Neural-network predictions for possibly hypothetical materials (not calculations)

compound & space group & system & functional & E$_{f}$ [eV] \\
\hline
TiZn$_{4}$Sn$_{3}$Mo$_{4}$O$_{24}$ & P$\bar{3}$m1 & neutral tin vacancy defect (Vac$_{\mathrm{Sn}}$), at the Sn-rich extreme & ML-r²SCAN+rVV10 & 9.53 \\
Sr2BiTaO6 & C2/m & neutral Bi vacancy, Bi-rich & ML-r²SCAN & 3.15 \\
CaY$_{3}$Se$_{4}$ & Cmmm & neutral selenium vacancy defect (Vac$_{\mathrm{Se}}$), at the Se-rich extreme & ML-r²SCAN & 4.56 \\
Ba4Bi2Se & I-42d & neutral Se vacancy, Se-rich & ML-r²SCAN & 4.84 \\
Nb$_{4}$Sr$_{2}$O & Fd$\bar{3}$m & neutral oxygen vacancy defect (Vac$_{\mathrm{O}}$), at the O-rich extreme & ML-r²SCAN & 6.18 \\
Zn$_{3}$Al$_{2}$Se$_{6}$ & C2 & neutral selenium vacancy defect (Vac$_{\mathrm{Se}}$), at the Se-rich extreme & ML-r²SCAN & 3.27 \\
Er$_{3}$InS$_{6}$ & Pnnm & neutral sulfur vacancy defect (Vac$_{\mathrm{S}}$), at the S-rich extreme & ML-r²SCAN & 2.32 \\
Zr$_{3}$SiO$_{8}$ & P$\bar{4}$3m & neutral oxygen vacancy defect (Vac$_{\mathrm{O}}$), at the O-rich extreme & ML-r²SCAN & 6.16 \\
In4Sn3O12 & P1 & neutral In vacancy, In-rich & ML-r²SCAN & 8.21 \\
SrZr$_{2}$O$_{6}$ & P$\bar{3}$1m & neutral zirconium vacancy defect (Vac$_{\mathrm{Zr}}$), at the Zr-rich extreme & ML-r²SCAN & 14.65 \\
NbPtGa & Pnma & neutral niobium vacancy defect (Vac$_{\mathrm{Nb}}$), at the Nb-rich extreme & ML-r²SCAN & 2.10 \\
ZnNi3S4 & P3m1 & neutral S vacancy, S-rich & ML-r²SCAN+rVV10 & 2.17 \\